Learned estimates of DFT results (not simulated directly)

With ML-r²SCAN+rVV10 with HSE06 band edges, we obtain for the monoclinic HfZrO4(001) [ferroelectric hafnia (100)]/monoclinic HfS3(001) interface a VBO (HfZrO4 − HfS3) of -1.8 eV.
Calculations on C2/c SrAl4O7(100) on F-43m GaAs(100) with ML-r²SCAN+rVV10 with HSE06 band edges yield a VBO (SrAl4O7 − GaAs) of -3.3 eV.
Calculations on the orthorhombic LaScO3(001)/rhombohedral CaCN2(01-12) interface with ML-r²SCAN+rVV10 with HSE06 band edges yield a VBO (LaScO3 − CaCN2) of -0.8 eV.
With ML-r²SCAN+rVV10 with HSE06 band edges, we obtain for the cubic Ba2MgWO6(111)/orthorhombic BaMgF4(010) interface a VBO (Ba2MgWO6 − BaMgF4) of 4.0 eV.
Calculations on R-3c AlF3(01-12) on P63/mmc MoTe2(0001) with ML-r²SCAN+rVV10 with HSE06 band edges yield a VBO (AlF3 − MoTe2) of -7.2 eV.
With ML-r²SCAN+rVV10 with HSE06 band edges, we obtain for the cubic MgAl2O4(100)/cubic ScNiSb(100) interface, lattice match 3 a VBO (MgAl2O4 − ScNiSb) of -4.7 eV.
With ML-r²SCAN+rVV10 with HSE06 band edges, we obtain for the rhombohedral Sb2Te3(0001)/cubic SrTiO3(100) interface a VBO (Sb2Te3 − SrTiO3) of 1.9 eV.
Calculations on Fm-3m CaS(100) on R-3c Cr2O3(0001) with ML-r²SCAN+rVV10 with HSE06 band edges yield a VBO (CaS − Cr2O3) of 1.1 eV.
Calculations on the spinel ZnRh2O4(110)/stannite Cu2CdGeTe4(110) interface, lattice match 2 with ML-r²SCAN+rVV10 with HSE06 band edges yield a VBO (ZnRh2O4 − Cu2CdGeTe4) of -1.0 eV.
With ML-r²SCAN+rVV10 with HSE06 band edges, we obtain for the monoclinic SrSiO3(10-1)/orthorhombic Sr3As4(010) interface, lattice match 2 a VBO (SrSiO3 − Sr3As4) of -4.3 eV.
With ML-r²SCAN+rVV10 with HSE06 band edges, we obtain for R-3m GeSb2Te4(0001) on C2/c SnNb2O6(001) a VBO (GeSb2Te4 − SnNb2O6) of 1.8 eV.
With ML-r²SCAN+rVV10 with HSE06 band edges, we obtain for the monoclinic ZrSe3(001)/rock-salt KF(100) interface a VBO (ZrSe3 − KF) of 2.2 eV.
With ML-r²SCAN+rVV10 with HSE06 band edges, we obtain for the tetragonal SrMoO4(112)/orthorhombic ZrGeTe4(010) interface a VBO (SrMoO4 − ZrGeTe4) of -3.6 eV.
With ML-r²SCAN+rVV10 with HSE06 band edges, we obtain for the rhombohedral MgAl2Se4(0001)/cubic SnF3(100) interface a VBO (MgAl2Se4 − SnF3) of 2.5 eV.
Calculations on the cubic CsPbBr3(110)/orthorhombic Au2O3(110) interface with ML-r²SCAN+rVV10 with HSE06 band edges yield a VBO (CsPbBr3 − Au2O3) of 1.5 eV.
Calculations on P63mc InN(0001)A on Imma MgB7(001) with ML-r²SCAN+rVV10 with HSE06 band edges yield a VBO (InN − MgB7) of -0.4 eV.
With ML-r²SCAN+rVV10 with HSE06 band edges, we obtain for I-42d SiO2(100) on Cmce BaSiN2(010) a VBO (SiO2 − BaSiN2) of -5.3 eV.
Calculations on Fd-3m C(110) on P2/c MgWO4(010) with ML-r²SCAN+rVV10 with HSE06 band edges yield a VBO (C − MgWO4) of 2.0 eV.
Calculations on the monoclinic Ag2SiS3(10-1)/tetragonal Ba2SnO4(001) interface with ML-r²SCAN+rVV10 with HSE06 band edges yield a VBO (Ag2SiS3 − Ba2SnO4) of 0.3 eV.
With ML-r²SCAN+rVV10 with HSE06 band edges, we obtain for the rhombohedral Sr3P2O8(0001)/c-BN(100) interface, lattice match 2 a VBO (Sr3P2O8 − BN) of -3.1 eV.
Calculations on the orthorhombic CsO(010)/rhombohedral Bi2Te3(0001) interface with ML-r²SCAN+rVV10 with HSE06 band edges yield a VBO (CsO − Bi2Te3) of 0.5 eV.
With ML-r²SCAN+rVV10 with HSE06 band edges, we obtain for the cubic ZrO2(110)/tetragonal Ga2Te5(101) interface a VBO (ZrO2 − Ga2Te5) of -2.7 eV.
With ML-r²SCAN+rVV10 with HSE06 band edges, we obtain for P3121 BeF2(10-11) on I4/mmm Ba2ZnN2(001) a VBO (BeF2 − Ba2ZnN2) of -7.2 eV.
With ML-r²SCAN+rVV10 with HSE06 band edges, we obtain for the hexagonal GaN(10-10)/orthorhombic PtF4(110) interface a VBO (GaN − PtF4) of 0.7 eV.